Within ML-r2SCAN+rVV10, the As_Ge–Ge_As double antisite in chalcopyrite MgGeAs₂ (charge: 0) is found to have a formation energy of a pair of neighbouring anti-site defects of 1.7 eV. Within ML-HSE, Hf₃Be₄Nb₆As₄C₇ (space group P3m1, trigonal) is found to have an estimated electronic band gap of 0.0 eV.